Machine-learning estimates for known or invented materials:

ML-r2SCAN+rVV10 with HSE06 band edges predicts that CaGeN₂(110) [I4̄2d] covered by BP(111)B [F4̄3m], lattice match 2 has a valence offset (film less substrate) of 1.7 eV. ML-r2SCAN with HSE06 band edges predicts that Zr2Si on AlP(110) (remark: this method failed a lab check) has an electron barrier of 0.5 eV.